Estimates, from a fitted model

For each compound: ML-estimated volume per atom [Å³ per atom]; ML-estimated energy of formation [eV/atom]; ML-estimated θ_D [kelvins]; ML-estimated heat conductivity [W m⁻¹ K⁻¹]
Rb3GaAs2 | 35.9 -0.57 153 0.96
BaCdVS(PS4)2 | 23.6 -0.89 237 0.80
K6Na3GaSb4 | 34.9 -0.55 187 0.77
Nd2SiS5 | 22.1 -1.85 304 1.36
Cs3PrBr6 | 43.3 -2.18 115 0.462
Nd3O4Pt7 (No. 12) | 15.79 -1.69 238 14.1
SnIn2S4 | 22.6 -0.64 237 1.00
H2C6SFeO4 | 14.34 -0.45 278 3.36
ZnCr2SnO8 | 13.79 -1.75 358 3.01
Ca2MnF6 | 13.29 -3.80 448 2.75
SrAl2Ge2O8 (No. 15) | 14.35 -2.81 428 2.75
HgB5NH3Br2Cl2 | 17.83 -0.49 157 1.17
ZnCuS2 | 18.53 -0.62 306 10.3
LiEuC4O4 | 12.67 -1.45 344 3.06
ReH6C3S2.85Mo0.15O | 13.56 -0.22 211 2.29
BiPSe4 | 27.0 -0.21 162 1.01
BaWP2O7 | 14.26 -2.64 331 3.33
LaCo0.8Nb0.2O3 | 12.12 -2.84 420 1.96
CdH12C4S2Cl2 (No. 14) | 12.19 -0.22 228 1.15
MnC16H12N10O6 | 11.11 -0.20 291 3.57
CuH6C5NO5 | 9.79 -0.55 314 2.19
Li2Ga2SiS6 | 20.4 -1.13 334 2.55
RbBH8O7 (P-1) | 9.72 -1.42 346 1.08
H14Na4SN4O4 | 10.04 -0.80 369 1.51
LiGd | 27.4 0.00 201 16.9
Sr3Dy2Au6Cl30 | 28.3 -1.29 138 0.75
EuPNb2O9 | 13.11 -3.00 433 2.63
F9B3SeICl2 | 17.35 -2.07 182 1.31
Zr3Cu4Al6 (No. 139) | 15.84 -0.50 452 32.0
KCaPO4 | 13.62 -3.02 479 2.42
Sr0.03Mn0.97H7C2PO8 | 8.99 -1.34 409 1.38
LaAgO2 | 19.25 -2.40 250 4.75